Machine-learning estimates, not calculations

According to estimated r²SCAN+rVV10, Fd-3m Bi2Ru2O7(110) on R3m GeTe(11-20) (remark: this method failed a lab check: work of separation) has a work per unit area to separate the interface into two free surfaces of 0.93 J/m².
At the estimated r²SCAN+rVV10 level, R-3m KYS2(0001) on top of C2/m AlNbO4(001) shows a work per unit area to separate the interface into two free surfaces of 0.29 J/m².